Values estimated by a neural network for materials that may not exist (not first-principles results).

Calculations on Ag2SiTe2Se (space group Cmc21) with ML-HSEsol yield a static dielectric constant κ of 11.0.

With ML-r2SCAN+rVV10, we obtain for glassy HfO2–SiO2–ZrO2 (45 mol% HfO2, 33 mol% SiO2, 22 mol% ZrO2) (remark: a learned potential made the glass) a material density of 6.13 g cm⁻³.